# ML estimates for known or invented materials (not simulated directly)

Task: estimate the ML-HSE06 hybrid DFT result for Ba<sub>7</sub>SrCa<sub>4</sub>W<sub>4</sub>O<sub>24</sub> (space group P-1).
Answer: total (electronic + ionic) dielectric constant 30.0

Task: estimate the ML-r2SCAN meta-GGA result for Al4SnS7 (space group Pc).
Answer: total (electronic + ionic) dielectric constant 11.6

Q: What does ML-r2SCAN+rVV10 and HSE06 give for CsAgTeSe<sub>2</sub> (space group C2/m)?
A: The total (electronic + ionic) dielectric constant is 13.0.

Q: What does ML-r2SCAN+U and HSE06 give for Zn<sub>2</sub>FeF<sub>6</sub> (space group P4<sub>2</sub>/mnm)?
A: The total (electronic + ionic) dielectric constant is 7.3.

Task: estimate the ML-r2SCAN and r2SCAN+rVV10 result for K<sub>3</sub>TlAg<sub>4</sub>I<sub>8</sub> (space group P-1).
Answer: total (electronic + ionic) dielectric constant 10.0

Task: estimate the ML-r2SCAN+U and HSE06 result for Mn<sub>2</sub>Cr<sub>3</sub>O<sub>12</sub> (space group P2<sub>1</sub>/c).
Answer: total (electronic + ionic) dielectric constant 8.3

Task: estimate the ML-r2SCAN and r2SCAN+rVV10 result for BaSn3Ge10S21 (space group P21/c).
Answer: total (electronic + ionic) dielectric constant 14.6

Q: What does ML-r2SCANh give for Na2W2O7 (space group P-1)?
A: The total (electronic + ionic) dielectric constant is 9.4.

Q: What does ML-r2SCAN+U and HSE06 give for (NH<sub>4</sub>)<sub>2</sub>NaVF<sub>6</sub> (space group C2/m)?
A: The total (electronic + ionic) dielectric constant is 5.59.

Task: estimate the ML-r2SCAN0 result for Na<sub>7</sub>DyVMoO<sub>10</sub> (space group Cmmm).
Answer: total (electronic + ionic) dielectric constant 13.5

Q: What does ML-r2SCAN meta-GGA give for Bi<sub>24</sub>Nb<sub>2</sub>O<sub>41</sub> (space group P222)?
A: The total (electronic + ionic) dielectric constant is 57.8.

Q: What does ML-r2SCAN meta-GGA give for Ca<sub>6</sub>N<sub>2</sub>S<sub>3</sub> (space group R-3c)?
A: The total (electronic + ionic) dielectric constant is 14.3.